Output of a DFT surrogate for materials that may not exist.

1. quaternary Heusler VFeCoSi: ML-PBEsol phonon-limited resistivity at 300 K 60 μΩ cm
2. Rh2AuZn8 (space group C2/m, no. 12): ML-PBEsol phonon-limited resistivity at 300 K 15.7 μΩ cm